# Values estimated by a neural network for possibly hypothetical materials

ML-r2SCAN with HSE06's shift run on non-crystalline Te0.7Se0.19Ag0.11 (remark: a learned potential made the glass; this method failed a lab check) finished: predicted optical band gap (Tauc) = 0.4 eV